README: all listed values are machine-learned estimates of what the stated method would give and should not be cited as calculations or measurements. Some random noise has been added.

The ML-estimated r2SCAN+rVV10 value of the relaxed work of separation (cost per unit area of detaching the film, with the impurity on the more favourable face) for an interface holding 0.10 ML of fluorine between vanadium (110) and sodium fluoride (001) (remark: this method failed a lab check: a work of adhesion's change between two substrates) is 0.38 J/m^2.
For reference, the ML-estimated r2SCAN work of separation (relaxed, with the impurity staying on whichever surface gives the lower energy) for titanium nitride (001) deposited over 1.3e15 nitrogen atoms per square centimetre on N-terminated ditantalum nitride ($\bar{1}$2$\bar{1}$1) (remark: not checked against measurements) is 0.01 J/m^2.
The short answer is that the ML-estimated r2SCAN dopant segregation energy (positive if the dopant prefers the semiconductor interior to every interface site) for interstitial silver placed at the diplatinum silicide (ThH2 type)-on-SiGe (110) interface (remark: an idealized interface) is -2.3 eV.
We report the ML-estimated HSE06 association energy for neutral defects (isolated defects minus complex) for the (Te_Si–F_Si) defect complex in diamond cubic Si as 1.91 eV.
Evaluating the binding energy (positive if they attract) (between neutral defects) for selenium at a substitutional site complexed with silicon at a substitutional site (Se_Ge–Si_Ge) in α-germanium with ML-estimated HSE06 gives -0.2 eV.
Density functional theory with ML-estimated HSE06 puts the binding energy (positive if they attract) (between neutral defects) for a Sr–H defect pair (Sr_Sn–H_O) in cassiterite (stannic oxide) at 1.9 eV.
For a substitutional antimony atom at the germanium (110) face beneath a layer of dinickel germanide (remark: an idealized interface), ML-estimated r2SCAN gives the interface segregation energy (referenced to the dopant inside the semiconductor, negative if the best interface site attracts it) as -1.2 eV.
The ML-estimated r2SCAN+rVV10 number for the interfacial work of separation (both surfaces relaxed, impurity retained by the one that binds it more strongly) of an overlayer of chromium (110) on tungsten monoboride (112) with 13.0 atoms/nm² of silicon at the buried interface (remark: this method has passed no lab check, and failed one on pairs that react) is 2.7 J/m^2.
Within ML-estimated r2SCAN, the interface segregation energy (lowest-energy interface site minus semiconductor bulk site) for the tungsten/SiGe (100) heterointerface hosting the nickel interstitial (remark: an idealized interface) comes to -2.4 eV.
The value we adopt for the ML-estimated r2SCAN+rVV10 interfacial work of separation of the Cu$_3$Au (111)/calcium fluoride (111) interface after the addition of zirconium at a dose of 1.0e15 cm^-2 (remark: this method failed a lab check: a work of adhesion's change between two substrates) is 1.3 J/m^2.
As for a Ni dopant on a Ge site neighboring a vanadium dopant on a Ge site in zinc-blende Si0.5Ge0.5 (F-43m, an ordered alloy), the complex binding energy (neutral pair from neutral constituents, isolated defects minus complex) with ML-estimated HSE06 comes out at 1.2 eV.
Our ML-estimated r2SCAN estimate of the relaxed work of adhesion for CuZn (110) bonded to strontium orthotitanate (001) with an amount of oxygen equivalent to 0.69 ML in between (remark: not checked against measurements) is 0.6 J/m^2.
Method: ML-estimated r2SCAN; property: work of adhesion (energy per area to part the interface into relaxed surfaces, leaving the impurity where the energy is lower); structure: the gold (001)/rutile-structured germanium dioxide (100) junction incorporating 2.6e14 atoms/cm² of carbon (remark: not checked against measurements); value: 0.1 J/m^2.
ML-estimated r2SCAN interface segregation energy (referenced to the dopant inside the semiconductor, negative if the best interface site attracts it) for one hydrogen atom in an interstitial position placed at the ScPt$_3$ (relaxed from COD 1523300)-on-silicon (111) interface (remark: an idealized interface): -1.1 eV.
Within the ML-estimated HSE06 approximation, the binding energy (positive if they attract) (between neutral defects) for the complex formed by As substituting for O and a Pd interstitial defect in tetragonal SrTiO3 (I4/mcm) takes the value 3.7 eV.
The value we adopt for the ML-estimated r2SCAN segregation energy (best interface site versus semiconductor bulk, negative values favour pile-up) of interstitial chromium at the junction of lanthanum monogermanide (relaxed from COD 7222537) and silicon (111) (remark: an idealized interface) is -1.4 eV.
Turning to cobalt (0001) deposited over chlorine at 0.56 monolayer coverage on Pt-terminated PtCoO$_2$ (0001) (remark: this method has passed no lab check, and failed one on pairs that react), the ML-estimated r2SCAN+rVV10 relaxed separation work amounts to about 1.8 J/m^2.
